Surrogate-model predictions for possibly hypothetical materials (not calculations):

We ran ML-r2SCANh on triclinic In<sub>2</sub>SiS<sub>3</sub> [P-1] (remark: without LO-TO splitting) and found that its highest-frequency Γ mode without LO–TO splitting is 574 1/cm.